Approximate values from a learned model for real and hypothetical materials:

| formula | theory | remark | dens. [g/cm^3] |
|---|---|---|---|
| amorphous Ta17.9Si7Hf5.5O69.7 | ML-r²SCAN+rVV10 | a learned potential made the glass | 6.56 |
| amorphous Zr22.5Ga9.7Nb2.4O65.5 | ML-r²SCAN+rVV10 | a learned potential made the glass | 5.37 |
| amorphous Ti57Hf28Al15 oxide | ML-r²SCAN+rVV10 | a learned potential made the glass | 5.57 |
| amorphous zirconium-niobium-copper-nitrogen (49 at.% Zr, 31 at.% Nb, 11 at.% Cu and 9 at.% N) | ML-r²SCAN | a learned potential made the glass | 7.21 |
| amorphous P27.8B3.1O58.7N10.4 | ML-r²SCAN+rVV10 | a learned potential made the glass | 2.55 |
| amorphous Al38.6Te1.2O60.2 | ML-r²SCAN+rVV10 | a learned potential made the glass | 3.32 |
| amorphous La37.5Al7.7O29.1N25.8 | ML-r²SCAN+rVV10 | a learned potential made the glass | 5.85 |
| amorphous arsenic-antimony-tellurium-sulfur (25 at.% As, 45 at.% Sb, 12 at.% Te and 18 at.% S) | ML-r²SCAN+rVV10 | a learned potential made the glass | 5.34 |
| amorphous Si24.1Ca16.8O47.3N11.8 | ML-r²SCAN+rVV10 | a learned potential made the glass | 2.82 |
| amorphous Mg41K26Al26Li7 oxide | ML-r²SCAN+rVV10 | a learned potential made the glass | 2.67 |
| amorphous Ta22.1La9O68.8 | ML-r²SCAN+rVV10 | a learned potential made the glass | 7.41 |
| amorphous antimony-tellurium-selenium (29 at.% Sb, 11 at.% Te and 60 at.% Se) | ML-r²SCAN+rVV10 | a learned potential made the glass | 5.20 |
| amorphous Al89La11 oxynitride with 20% N | ML-r²SCAN+rVV10 | a learned potential made the glass | 3.62 |
| amorphous Si32.7Na1.4O66 | ML-r²SCAN+rVV10 | a learned potential made the glass | 2.23 |
| amorphous In21.2Al18.8O60 | ML-r²SCAN+rVV10 | a learned potential made the glass | 5.30 |
| amorphous zirconium-arsenic-selenium (18 at.% Zr, 46 at.% As and 36 at.% Se) | ML-r²SCAN+rVV10 | a learned potential made the glass | 4.88 |
| amorphous Si79Sn14Ca7 oxide | ML-r²SCAN+rVV10 | a learned potential made the glass | 2.83 |
| amorphous Sc58Mg26Au16 oxynitride with 25% N | ML-r²SCAN+rVV10 | a learned potential made the glass | 4.77 |
| amorphous Mg16.7W16.7O66.7 | ML-r²SCAN+rVV10 | a learned potential made the glass | 5.35 |
| iron-gallium-silicon-boron glass (58 at.% Fe, 12 at.% Ga, 14 at.% Si and 16 at.% B) | ML-r²SCAN | a learned potential made the glass | 6.90 |
| amorphous germanium-antimony-tellurium-selenium (10 at.% Ge, 42 at.% Sb, 6 at.% Te and 42 at.% Se) | ML-r²SCAN+rVV10 | a learned potential made the glass | 5.34 |
| amorphous Nb16.5Hf7.8Ta3.9Ti1.8O70.1 | ML-r²SCAN+rVV10 | a learned potential made the glass | 5.79 |
| amorphous Mo79Ge21 oxide | ML-r²SCAN+rVV10 | a learned potential made the glass | 4.40 |
| amorphous Ta43Zr32Ti17Ge8 oxide | ML-r²SCAN+rVV10 | a learned potential made the glass | 6.25 |
| amorphous La29.3Ca18.8O30.1N21.8 | ML-r²SCAN+rVV10 | a learned potential made the glass | 4.99 |
| amorphous Ge32Sb16Te21S31 | ML-r²SCAN+rVV10 | a learned potential made the glass | 4.65 |
| iron-zirconium-boron glass (44 at.% Fe, 23 at.% Zr and 33 at.% B) | ML-r²SCAN | a learned potential made the glass | 6.75 |
| molybdenum-tungsten glass (58 at.% Mo and 42 at.% W) | ML-r²SCAN | a learned potential made the glass | 13.70 |
| amorphous Hf22.7Al9.4Ti2.8O65.1 | ML-r²SCAN+rVV10 | a learned potential made the glass | 7.74 |
| amorphous silver-silicon-phosphorus-tellurium (10 at.% Ag, 32 at.% Si, 49 at.% P and 9 at.% Te) | ML-r²SCAN+rVV10 | a learned potential made the glass | 4.01 |
| amorphous Ge28.8Mg6.8O64.4 | ML-r²SCAN+rVV10 | a learned potential made the glass | 3.95 |
| amorphous Hf22.8Y6.9Zr4.8O65.5 | ML-r²SCAN+rVV10 | a learned potential made the glass | 8.13 |